| formula | symmetry | functional | remark | result |
|---|---|---|---|---|
| Na2Sr4CuAu8 | P-3 | ML-DFT (r2SCAN) | - | hydrostatic bulk modulus 45 GPa |
| ZrNi6Al5 | Cmmm | ML-DFT (r2SCAN) | - | highest plasma frequency 4.93 eV |
| GeSc2Se5Tm | P2 | ML-r²SCAN+rVV10 | 4f moments left out | magnetic moment 0.000 μB/atom |
| Pd7Hf8VF48 | R-3 | ML-PBE0 | - | largest atomic moment 1.64 μB |
| LuMn3Si3Mo3O13 | C2/m | ML-r²SCAN+SOC | - | conduction spin splitting coefficient α 0.0000 eV Å |
| HgO8SnV2 | C2/m | ML-DFT (r2SCAN) | - | distance to the next conduction band 0.41 eV |
| Ac3N4O8Pu6 | Fd-3m | ML-DFT (r2SCAN) | - | Debye temperature 310 K |
| Ga9In6Lu5 | P4/mbm | ML-DFT (r2SCAN) | - | transverse sound speed 1.98 km/s |